Machine-learning estimates, not calculations

film of tetragonal Pt3Ge (101) on cubic SrHg (100) / estimated r2SCAN+rVV10 / interface separation energy 2.65 J/m2
film of tetragonal CdSnAs2 (110) on cubic CsAu (110) / estimated r2SCAN+rVV10 / interface separation energy 0.73 J/m2
I4/mcm Ni2B(211) on Pm-3m ZrRh3(110) / estimated r2SCAN+rVV10 / interface separation energy 4.07 J/m2
Pnnm CuSe2(010) on Fm-3m LiCl(100) / estimated r2SCAN+rVV10 (remark: this method failed a lab check: work of separation) / interface separation energy 0.22 J/m2